Properties predicted by machine learning for known or invented materials (not first-principles results).

compound	symmetry	theory	intrinsic resistivity at 300 K [μΩ·cm]
CdBi	P6_3/mmc	ML-DFT-PBEsol	24.1